Estimates from a network trained on simulations for materials that may not exist (not simulated directly):

According to ML-r2SCAN+U, Rb2Cr3MoF12 [C2/m] has a formation energy from the elements of -2.9 eV atom⁻¹.
At the ML-r²SCAN level, Sr6CdGe(BO3)6 [R-3, rhombohedral] (remark: without LO-TO splitting) shows an ω_max(Γ) of 1334 1/cm.
According to ML-r2SCAN+rVV10 with HSE06 band edges, tetragonal TeO2 (100) on top of cubic Ge (110) has a ΔEv (TeO2 relative to Ge) of -2.6 eV.
According to ML-r2SCAN+rVV10, Ba4PtAs [P2/m, monoclinic] has a bulk modulus K of 14 GPa.